Predictions of a model fitted to DFT.

We ran ML-r²SCAN shifted to the HSE06 gap on orthorhombic Rb4Br3F (Pmn2_1) and found that its limiting efficiency of a 0.5-micrometre-thick solar cell based on the direct absorption spectrum is 0.0 %.
When Pd (111)/B-ended MgB2 (0001) is calculated with ML-r²SCAN+rVV10 (remark: this method failed a lab check), the work of adhesion (capped at twice the metal surface energy) is 3.83 J m⁻².